crystal & symmetry & method & valence-band spin-splitting coefficient α [eV Å] \\
\hline
Cs2Sr2US6 & C2/m & ML-r²SCAN+SOC & 0.0000 \\